Estimated by a model fitted to DFT

{"formula": "quartz-type germanium dioxide", "case": "S_O–Mg_Ge center", "xc": "surrogate DFT-HSE06", "binding energy (positive if they attract) (Mg_Ge(0) + S_O(0) → Mg_Ge–S_O(0)) [eV]": 2.74}
{"formula": "zinc-blende ZnSe", "sg": "F-43m", "case": "interstitial F next to interstitial H", "xc": "surrogate DFT-HSE06", "remark": "shallow levels aren't counted", "transition level above valence band (0/-2) [eV]": 2.32}
{"formula": "zinc-blende gallium arsenide", "case": "H_i–Mo_Ga center", "xc": "ML-DFT-HSE06", "binding energy (positive if they attract) (Fermi level at the valence band's top) [eV]": -0.17}
{"formula": "wurtzite gallium nitride", "sg": "#186", "case": "H_i–Ta_Ga center", "xc": "surrogate DFT-HSE06", "remark": "shallow levels aren't counted", "transition level above valence band (+3/+1) [eV]": 1.63}
{"formula": "silicon carbide", "sg": "#186", "case": "diffusion of interstitial Cr, 4H, q = +2", "xc": "ML-predicted DFT-HSE06", "migration barrier [eV]": 3.17}
{"formula": "sapphire (alumina)", "case": "Cu_i–V_O center", "xc": "ML-estimated DFT-HSE06", "binding energy (positive if they attract) (v_O(0) + Cu_i(+1) → v_O–Cu_i(+1)) [eV]": 1.93}
{"formula": "indium oxide", "sg": "#206", "case": "diffusion of interstitial Cl, bixbyite, q = +3", "xc": "estimated DFT-r2SCAN", "migration barrier [eV]": 1.67}
{"formula": "CuAu-type As2GaIn", "case": "N_As–Ba_Ga center, long-range-ordered alloy", "xc": "ML-predicted DFT-HSE06", "binding energy (positive if they attract) (Ba_Ga(-1) + N_As(0) → Ba_Ga–N_As(-1)) [eV]": 0.94}
{"formula": "HfZrO4", "sg": "Pc", "case": "Ag on Zr's site next to C on O's site, an ordered alloy", "xc": "surrogate DFT-HSE06", "remark": "shallow levels aren't counted", "transition level above valence band (+4/+3) [eV]": 1.01}
{"formula": "monoclinic hafnium oxide", "case": "Ni_i–C_Hf center", "xc": "ML-estimated DFT-HSE06", "binding energy (positive if they attract) (between neutral defects) [eV]": 2.2}
{"formula": "β-gallium oxide", "case": "Si_Ga–Se_O center", "xc": "ML-predicted DFT-HSE06", "binding energy (positive if they attract) (between neutral defects) [eV]": -0.31}
{"formula": "diamond cubic Si", "sg": "Fd-3m", "case": "interstitial Cr next to interstitial K", "xc": "ML-DFT-HSE06", "remark": "shallow levels aren't counted", "transition level above valence band (+2/+1) [eV]": 0.69}